| Compound | Space group | Theory | Result |
|---|---|---|---|
| HgInF3 | I4/mcm | ML-r2SCAN+U | hole mass 1.07 m_e |
| Li2SiSn2O7 | P-1 | ML-r²SCAN | hole mass 4.5 m_e |
| K8Tl3MgTaO3F12 | I4mm | ML-r²SCAN | hole mass 1.15 m_e |
| ordered Ba0.5Sr0.5TlF5 | R-3 | ML-r2SCAN+rVV10 | hole mass 8.8 m_e |
| TlYBeF6 | P21/m | ML-r²SCAN | hole mass 3.4 m_e |
| PbCoSeO6 | C2 | ML-r²SCAN | hole mass 3.01 m_e |
| C12H18O7 | P-1 | ML-r2SCAN+rVV10 | hole mass 12.0 m_e |
| Ce2Se2BrNO9 | Cc | ML-r²SCAN | hole mass 20.4 m_e |
| As2P2S7 | P21/c | ML-r2SCAN+rVV10 | hole mass 2.18 m_e |
| BaB4Se7 | Pmn21 | ML-r²SCAN | hole mass 1.16 m_e |
| Mg2InPN4 | Pmn21 | an ML model of a calculation of effective masses (r2SCAN on HSE06's structure, without spin-orbit coupling) | mean hole mass 1.68 mₑ |
| C13H8BrNO3 | P-1 | ML-r2SCAN+rVV10 | hole mass 7.4 m_e |
| Cs2Rb2HgBi2 | R-3m | ML-r2SCAN+rVV10 | hole mass 1.41 m_e |
| MgYAgSe3 | Pnma | ML-r²SCAN | hole mass 0.88 m_e |
| C6H18Cl4MnN2 | P21/c | ML-r2SCAN+rVV10 | hole mass 18.9 m_e |
| CHF2KO4S2 | P21/c | ML-r2SCAN+rVV10 | hole mass 19.3 m_e |
| LaMnGeO5 | P-1 | ML-r2SCAN+U | hole mass 3.6 m_e |
| Zr3O5(O2) | P21/m | ML-r²SCAN | hole mass 2.78 m_e |
| C12H19N5O2 | P-1 | ML-r2SCAN+rVV10 | hole mass 9.1 m_e |
| GaNbMoO7 | Pba2 | ML-r2SCAN+rVV10 | hole mass 4.0 m_e |
| H28C27O8 | P21 | ML-r2SCAN+rVV10 | hole mass 15.9 m_e |
| KCuHfSe2S | P-6c2 | ML-r2SCAN+rVV10 | hole mass 0.64 m_e |
| Sc2ZrO5 | Pm | ML-r²SCAN | hole mass 2.32 m_e |
| Rb2KAlF6 | P-1 | ML-r²SCAN | hole mass 19.1 m_e |